Surrogate-model predictions

Within surrogate DFT-r2SCAN, As migration by the vacancy mechanism in HfO2 (P21/c) (monoclinic, on O's site, paired with a vacancy of O, charge +1) is found to have a migration barrier of 2.88 eV.